crystal; symmetry; method; E_f [eV/atom]
Sc₂Ag₃YS₆; C2/m; ML-r2SCAN+rVV10; -1.5
ScPt2Mn; Cmcm; ML-DFT (r2SCAN); -1.0
Fe₁₄AlLuSi₅; I4/mmm; ML-DFT (r2SCAN); -0.2
Fe₅Rb₃K₂F₁₅; Cmmm; ML-r2SCAN+U; -2.8
AgCa₄; I4/mmm; ML-DFT (r2SCAN); -0.1
Mg4Be2Zn3In8S21; P212121; ML-r2SCAN+rVV10; -1.0
MgSnSb2; I-42d; ML-DFT (r2SCAN); -0.2
CuSnAs2; I-42d; ML-hybrid DFT (HSE06); 0.0
CuTl₂SbS₄; I4̄; ML-r2SCAN+rVV10; -0.3
As₁₂H₁₆S₂; Pmmn; ML-r2SCAN+rVV10; 0.0
BiPbLi₆; P4/mmm; ML-DFT (PBEsol); -0.4
Fr3ZnGa2H11; P63/mmc; ML-DFT (r2SCAN); -0.2